crystal & method & remark & predicted Tauc gap [eV] \\
\hline
Ge0.52Y0.28Al0.2O0.79N0.647 glass & ML-r2SCAN with HSE06's shift & a learned potential made the glass; this method failed a lab check & 3.74 \\
amorphous In75Sn15W10 oxide & ML-r2SCAN with HSE06's shift & a learned potential made the glass; this method failed a lab check & 2.74 \\